## Hf4P6N12S (space group I-43m), at T = 300 K
ML-r2SCAN meta-GGA results
lattice thermal conductivity (k_L): 7.0 W/mK